Learned estimates of DFT results (not calculations).

ML-r²SCAN, quasi-harmonic to first order gives Sm2Al2C3 (C2/m) a r²SCAN orientation-averaged coefficient of linear thermal expansion at 300 K of 7.4 ×10⁻⁶ K⁻¹.